Calculated results with some random noise added

Task: estimate the approximate HSE06 result for a complex of an O monovacancy and N incorporated on the O sublattice in A-La2O3 (remark: N_O–v_O(+6) has rearranged away from the named sites; N_O–v_O(+6) may not be converged; a level of N_O–v_O may be missing).
Answer: trap level Et − Ev (+4/+6) 1.14 eV

Q: What does approximate HSE06 give for a complex of an interstitial Cu atom and Mg incorporated on the Al sublattice in sapphire (Al2O3) (remark: Mg_Al–Cu_i(+2) can rearrange into a lower defect; Mg_Al–Cu_i can rearrange into a lower defect)?
A: The trap level Et − Ev (+1/+2) is 1.32 eV.

Q: What does approximate HSE06 give for Ta on Hf's site next to interstitial N in monoclinic HfO2 (P21/c) (remark: Ta_Hf–N_i(-2) can rearrange into a lower defect; Ta_Hf–N_i can rearrange into a lower defect)?
A: The trap level Et − Ev (-3/-2) is 5.5 eV.

Q: What does approximate HSE06 give for a complex of a Zr monovacancy and Ta incorporated on the Hf sublattice in ordered Hf0.5Zr0.5O2 (Pc, No. 7) (atomically ordered alloy) (remark: the host may rearrange around Ta_Hf–v_Zr(0); Ta_Hf–v_Zr can rearrange into a lower defect)?
A: The trap level Et − Ev (-1/0) is 1.8 eV.

Q: What does approximate HSE06 give for a complex of an interstitial Li atom and Zr incorporated on the Si sublattice in alpha-quartz SiO2 (remark: the host may rearrange around Zr_Si–Li_i(-1))?
A: The trap level Et − Ev (-1/0) is 6.38 eV.